{"formula": "(Gd,Po)O_x-inserted amorphous SiO2/HfO2 (inserted cations: 75% Gd, 25% Po)", "xc": "ML-r2SCAN", "remark": "a learned potential made the glass; this method failed a lab check; the HfO2 is largely crystalline", "gate threshold voltage shift [V]": -0.72}
{"formula": "amorphous SiO2/HfO2 with an oxide layer of 75% Be and 25% Pr", "xc": "ML-r2SCAN", "remark": "a learned potential made the glass; this method failed a lab check; the HfO2 is largely crystalline", "gate threshold voltage shift [V]": -0.15}
{"formula": "(Mo,La)O_x-inserted amorphous SiO2/HfO2 (inserted cations: 50% Mo, 50% La)", "xc": "ML-r2SCAN", "remark": "a learned potential made the glass; this method failed a lab check; the HfO2 is largely crystalline", "gate threshold voltage shift [V]": -0.44}
{"formula": "amorphous SiO2/HfO2 with an oxide layer of 50% Na and 50% Sc", "xc": "ML-r2SCAN", "remark": "a learned potential made the glass; this method failed a lab check; the HfO2 is largely crystalline", "gate threshold voltage shift [V]": -0.97}
{"formula": "(Li,V)O_x-inserted amorphous SiO2/HfO2 (inserted cations: 50% Li, 50% V)", "xc": "ML-r2SCAN", "remark": "a learned potential made the glass; this method failed a lab check; the HfO2 is largely crystalline", "gate threshold voltage shift [V]": -0.72}
{"formula": "(V,W)O_x-inserted amorphous SiO2/HfO2 (inserted cations: 50% V, 50% W)", "xc": "ML-r2SCAN", "remark": "a learned potential made the glass; this method failed a lab check; the HfO2 is largely crystalline", "gate threshold voltage shift [V]": -0.22}
{"formula": "(Ac,Yb)O_x-inserted amorphous SiO2/HfO2 (inserted cations: 50% Ac, 50% Yb)", "xc": "ML-r2SCAN", "remark": "a learned potential made the glass; this method failed a lab check; the HfO2 is largely crystalline", "gate threshold voltage shift [V]": -0.47}
{"formula": "(Mg,Hg)O_x-inserted amorphous SiO2/HfO2 (inserted cations: 50% Mg, 50% Hg)", "xc": "ML-r2SCAN", "remark": "a learned potential made the glass; this method failed a lab check; the HfO2 is largely crystalline", "gate threshold voltage shift [V]": -0.63}
{"formula": "(Ca,La)O_x-inserted amorphous SiO2/HfO2 (inserted cations: 75% Ca, 25% La)", "xc": "ML-r2SCAN", "remark": "a learned potential made the glass; this method failed a lab check; the HfO2 is largely crystalline", "gate threshold voltage shift [V]": -0.83}
{"formula": "(Th,Sr)O_x-inserted amorphous SiO2/HfO2 (inserted cations: 75% Th, 25% Sr)", "xc": "ML-r2SCAN", "remark": "a learned potential made the glass; this method failed a lab check; the HfO2 is largely crystalline", "gate threshold voltage shift [V]": -0.61}
{"formula": "(B,U)O_x-inserted amorphous SiO2/HfO2 (inserted cations: 50% B, 50% U)", "xc": "ML-r2SCAN", "remark": "a learned potential made the glass; this method failed a lab check; the HfO2 is largely crystalline", "gate threshold voltage shift [V]": -0.28}
{"formula": "(Pr,Tc)O_x-inserted amorphous SiO2/HfO2 (inserted cations: 75% Pr, 25% Tc)", "xc": "ML-r2SCAN", "remark": "a learned potential made the glass; this method failed a lab check; the HfO2 is largely crystalline", "gate threshold voltage shift [V]": -0.49}
{"formula": "(Sr,Tc)O_x-inserted amorphous SiO2/HfO2 (inserted cations: 75% Sr, 25% Tc)", "xc": "ML-r2SCAN", "remark": "a learned potential made the glass; this method failed a lab check; the HfO2 is largely crystalline", "gate threshold voltage shift [V]": -0.87}
{"formula": "(Pm,Th)O_x-inserted amorphous SiO2/HfO2 (inserted cations: 75% Pm, 25% Th)", "xc": "ML-r2SCAN", "remark": "a learned potential made the glass; this method failed a lab check; the HfO2 is largely crystalline", "gate threshold voltage shift [V]": -0.50}
{"formula": "(Be,Ti)O_x-inserted amorphous SiO2/HfO2 (inserted cations: 50% Be, 50% Ti)", "xc": "ML-r2SCAN", "remark": "a learned potential made the glass; this method failed a lab check; the HfO2 is largely crystalline", "gate threshold voltage shift [V]": 0.03}
{"formula": "amorphous SiO2/HfO2 with an oxide layer of 75% Li and 25% Ce", "xc": "ML-r2SCAN", "remark": "a learned potential made the glass; this method failed a lab check; the HfO2 is largely crystalline", "gate threshold voltage shift [V]": -0.84}
{"formula": "(W,In)O_x-inserted amorphous SiO2/HfO2 (inserted cations: 75% W, 25% In)", "xc": "ML-r2SCAN", "remark": "a learned potential made the glass; this method failed a lab check; the HfO2 is largely crystalline", "gate threshold voltage shift [V]": -0.21}
{"formula": "stack with Sn oxide between amorphous SiO2 and amorphous HfO2 at a coverage of 3.6×10¹⁴ cations/cm²", "xc": "ML-r2SCAN", "remark": "a learned potential made the glass; this method failed a lab check; the HfO2 is largely crystalline", "gate threshold voltage shift [V]": -0.02}
{"formula": "(Na,Pm)O_x-inserted amorphous SiO2/HfO2 (inserted cations: 75% Na, 25% Pm)", "xc": "ML-r2SCAN", "remark": "a learned potential made the glass; this method failed a lab check; the HfO2 is largely crystalline", "gate threshold voltage shift [V]": -1.37}
{"formula": "(La,Eu)O_x-inserted amorphous SiO2/HfO2 (inserted cations: 75% La, 25% Eu)", "xc": "ML-r2SCAN", "remark": "a learned potential made the glass; this method failed a lab check; the HfO2 is largely crystalline", "gate threshold voltage shift [V]": -0.60}
{"formula": "amorphous SiO2–HfO2 dielectric stack whose Gd–Sc–O interlayer contains 3.6×10¹⁴ cations per square centimetre (50% Gd and 50% Sc)", "xc": "ML-r2SCAN", "remark": "a learned potential made the glass; this method failed a lab check; the HfO2 is largely crystalline", "gate threshold voltage shift [V]": -0.30}
{"formula": "(Sn,U)O_x-inserted amorphous SiO2/HfO2 (inserted cations: 75% Sn, 25% U)", "xc": "ML-r2SCAN", "remark": "a learned potential made the glass; this method failed a lab check; the HfO2 is largely crystalline", "gate threshold voltage shift [V]": -0.07}
{"formula": "(Nd,Sc)O_x-inserted amorphous SiO2/HfO2 (inserted cations: 75% Nd, 25% Sc)", "xc": "ML-r2SCAN", "remark": "a learned potential made the glass; this method failed a lab check; the HfO2 is largely crystalline", "gate threshold voltage shift [V]": -0.49}
{"formula": "(Po,Ti)O_x-inserted amorphous SiO2/HfO2 (inserted cations: 50% Po, 50% Ti)", "xc": "ML-r2SCAN", "remark": "a learned potential made the glass; this method failed a lab check; the HfO2 is largely crystalline", "gate threshold voltage shift [V]": -0.74}
{"formula": "(Sn,Mg)O_x-inserted amorphous SiO2/HfO2 (inserted cations: 75% Sn, 25% Mg)", "xc": "ML-r2SCAN", "remark": "a learned potential made the glass; this method failed a lab check; the HfO2 is largely crystalline", "gate threshold voltage shift [V]": -0.10}
{"formula": "(Gd,Pb)O_x-inserted amorphous SiO2/HfO2 (inserted cations: 75% Gd, 25% Pb)", "xc": "ML-r2SCAN", "remark": "a learned potential made the glass; this method failed a lab check; the HfO2 is largely crystalline", "gate threshold voltage shift [V]": -0.59}
{"formula": "(B,In)O_x-inserted amorphous SiO2/HfO2 (inserted cations: 75% B, 25% In)", "xc": "ML-r2SCAN", "remark": "a learned potential made the glass; this method failed a lab check; the HfO2 is largely crystalline", "gate threshold voltage shift [V]": -0.13}
{"formula": "(Sn,Dy)O_x-inserted amorphous SiO2/HfO2 (inserted cations: 75% Sn, 25% Dy)", "xc": "ML-r2SCAN", "remark": "a learned potential made the glass; this method failed a lab check; the HfO2 is largely crystalline", "gate threshold voltage shift [V]": -0.10}
{"formula": "amorphous SiO2–HfO2 dielectric stack whose Be–Sn–O interlayer contains 3.6×10¹⁴ cations per square centimetre (50% Be and 50% Sn)", "xc": "ML-r2SCAN", "remark": "a learned potential made the glass; this method failed a lab check; the HfO2 is largely crystalline", "gate threshold voltage shift [V]": 0.02}
{"formula": "(W,Nb)O_x-inserted amorphous SiO2/HfO2 (inserted cations: 75% W, 25% Nb)", "xc": "ML-r2SCAN", "remark": "a learned potential made the glass; this method failed a lab check; the HfO2 is largely crystalline", "gate threshold voltage shift [V]": -0.20}
{"formula": "amorphous SiO2/HfO2 with an oxide layer of 75% Te and 25% In", "xc": "ML-r2SCAN", "remark": "a learned potential made the glass; this method failed a lab check; the HfO2 is largely crystalline", "gate threshold voltage shift [V]": -0.68}
{"formula": "(Sc,Y)O_x-inserted amorphous SiO2/HfO2 (inserted cations: 50% Sc, 50% Y)", "xc": "ML-r2SCAN", "remark": "a learned potential made the glass; this method failed a lab check; the HfO2 is largely crystalline", "gate threshold voltage shift [V]": -0.26}